Estimates, from a fitted model

ML-estimated bulk modulus [gigapascals]:
TiN3 = 100
La4As3 = 75
La0.5Sr0.5Ni4.1Mn0.91 = 110
Co0.91Mg0.09CO3 = 130
Ba6Ga5N = 31
Au4Ge = 130
ScSiTe3 (space group R-3) = 31
GdSeFO3 = 67